Surrogate-model predictions

ML-DFT-HSE06 gives Co migration by the interstitial mechanism in ZnS (space group F-43m) (zinc-blende, charge +1) a migration barrier of 0.62 eV.
ML-predicted DFT-HSE06 predicts that diffusion of interstitial N in GaP (gallium monophosphide) (+1 charge state) has a migration barrier of 1.59 eV.
estimated DFT-HSE06 gives v_Si-mediated Ru_Si diffusion in 4H-carborundum (-2 charge state) a migration barrier of 3.91 eV.
estimated DFT-r2SCAN predicts that v_Zr-mediated Sb_Zr diffusion in tetragonal zirconium(IV) oxide (-3 charge state) has a migration barrier of 3.17 eV.
ML-DFT-r2SCAN gives diffusion of interstitial As in polar orthorhombic hafnium(IV) oxide (+1 charge state) a migration barrier of 1.32 eV.
ML-DFT-r2SCAN gives Sb migration by the interstitial mechanism in TiO2 (space group P42/mnm) (rutile, charge -1) a migration barrier of 1.08 eV.
ML-predicted DFT-r2SCAN predicts that v_Al-mediated Mn_Al diffusion in AlN (aluminium nitride) (-4 charge state) has a migration barrier of 2.29 eV.
ML-estimated DFT-r2SCAN predicts that W migration by the vacancy mechanism in Y2O3 (space group Ia-3) (bixbyite, on Y's site, paired with a vacancy of Y, charge 0) has a migration barrier of 3.41 eV.
ML-predicted DFT-r2SCAN gives v_Ge-mediated Mo_Ge diffusion in rutile germanium(IV) oxide (-2 charge state) a migration barrier of 3.33 eV.
ML-predicted DFT-r2SCAN predicts that diffusion of interstitial W in CdTe (cadmium(II) telluride) (+6 charge state) has a migration barrier of 1.82 eV.
ML-DFT-HSE06 gives Br migration by the interstitial mechanism in ZrSiO4 (space group I41/amd) (zircon-type, charge +3) a migration barrier of 0.99 eV.
surrogate DFT-r2SCAN gives diffusion of interstitial vanadium in bulk 2H-tungsten(IV) selenide (neutral) a migration barrier of 1.48 eV.
ML-DFT-r2SCAN gives diffusion of interstitial Au in zinc-blende boron nitride (+1 charge state) a migration barrier of 1.23 eV.
ML-estimated DFT-r2SCAN gives Zn migration by the vacancy mechanism in NiSi (space group Pnma) (orthorhombic, on Si's site, paired with a vacancy of Si) a migration barrier of 1.72 eV.
estimated DFT-r2SCAN predicts that diffusion of interstitial Zn in Si (elemental silicon) (+1 charge state) has a migration barrier of 0.37 eV.
surrogate DFT-r2SCAN gives diffusion of interstitial Ru in GaSb (gallium(III) antimonide) (+1 charge state) a migration barrier of 0.76 eV.
ML-estimated DFT-r2SCAN gives diffusion of interstitial Se in GaN (gallium mononitride) (+4 charge state) a migration barrier of 1.5 eV.
estimated DFT-r2SCAN gives diffusion of interstitial Mn in rutile tin(IV) oxide (+4 charge state) a migration barrier of 1.23 eV.
ML-estimated DFT-r2SCAN gives Re migration by the interstitial mechanism in BAs (space group F-43m) (zinc-blende, charge +1) a migration barrier of 2.28 eV.
ML-predicted DFT-HSE06 predicts that v_Al-mediated B_Al diffusion in AlAs (aluminium arsenide) (-3 charge state) has a migration barrier of 2.25 eV.
surrogate DFT-r2SCAN gives diffusion of interstitial N in rhombohedral yttrium oxide fluoride (-1 charge state) a migration barrier of 1.49 eV.
surrogate DFT-r2SCAN predicts that v_F-mediated Cl_F diffusion in fluorite-type calcium difluoride (+1 charge state) has a migration barrier of 1.78 eV.
ML-estimated DFT-r2SCAN gives diffusion of interstitial Y in diamond-cubic carbon (+1 charge state) a migration barrier of 2.8 eV.
ML-DFT-HSE06 gives diffusion of interstitial Ge in ZnTe (zinc telluride) (+4 charge state) a migration barrier of 1.36 eV.